Estimated by a model fitted to DFT

Task: estimate the ML-estimated r2SCAN+rVV10 result for P6/mmm HfB2(0001) on P6/mmm YGa2(10-11).
Answer: separation work 3.53 J/m²

Task: estimate the ML-estimated r2SCAN+rVV10 result for the Cu (111) (Fm-3m)/HgCdTe<sub>2</sub> (100) (P-4m2) [zincblende (110)] interface (remark: this method failed a lab check: work of separation).
Answer: separation work 1.29 J/m²

Q: What does ML-estimated r2SCAN+rVV10 give for Im-3m Li(110) on F-43m HfPdSn(100) (remark: this method failed a lab check: work of separation)?
A: The separation work is 1.84 J/m².

Q: What does ML-estimated r2SCAN+rVV10 give for Im-3m W(110) on P-31m BaSb2O6(10-11) (remark: this method failed a lab check: work of separation)?
A: The separation work is 2.45 J/m².

Q: What does ML-estimated r2SCAN+rVV10 give for the YIr<sub>2</sub> (110) (Fd-3m)/Li<sub>2</sub>Se (110) (Fm-3m) interface (remark: this method failed a lab check: work of separation)?
A: The separation work is 1.57 J/m².

Task: estimate the ML-estimated r2SCAN+rVV10 result for Ta (110)/Mo-terminated Mo<sub>2</sub>B (001) (CuAl2 type) (remark: this method has passed no lab check, and failed one on pairs that react).
Answer: ideal work of separation (W<sub>sep</sub>) 5.55 J/m²

Task: estimate the ML-estimated r2SCAN+rVV10 result for Fm-3m Pt(100) on R-3m Pt2Te3(0001).
Answer: separation work 2.16 J/m²

Q: What does ML-estimated r2SCAN+rVV10 give for the Co<sub>2</sub>Si (001) (Pnma)/PdCoO<sub>2</sub> (0001) (R-3m) interface?
A: The separation work is 4.9 J/m².